Compound & Symmetry & System & Functional & Remark & Result \\
\hline
amorphous SiAlTaO$_{x}$N$_{y}$ (Si:Al:Ta = 62:23:15, O:N = 93:7) & - & - & ML-r2SCAN & a learned potential made the glass & estimated E$_{g}$ including tail states 3.27 eV \\
C3H8Cl5N2NaO2Os & P-1 & - & ML-r²SCAN+rVV10 & - & m$_{h}$* 15.3 m_e \\
Mg$_{2}$Ga$_{5}$Pb$_{4}$ & Cmmm & - & ML-r²SCAN+rVV10 & - & bulk modulus K 47.5 GPa \\
Ir$_{21}$Ge$_{2}$B$_{6}$ & Fm-3m & neutral iridium vacancy, Ir-rich growth conditions & ML-r2SCAN & - & formation enthalpy 0.25 eV \\
interface between RuAl (110) and NbN (110) (rock salt type) & - & - & ML-r²SCAN+rVV10 & this method failed a lab check & work of interfacial separation per unit area 3.72 J m-2 \\
CoV & Pnma & V–Co antisite pair, charge: 0 & ML-r2SCAN & - & defect formation energy E$_{form}$ of a closely spaced antisite pair 1.11 eV \\
BaPdAs2O7 & Imma & La on Ba's site, in the growth that favours it most & ML-r²SCAN with HSE06 band edges & further charges may be stable & defect formation enthalpy with the Fermi energy at midgap 1.22 eV \\
C$_{7}$H$_{7}$NO$_{5}$U & P-1 & - & ML-r²SCAN+rVV10 & - & CBM effective mass 31 m_e \\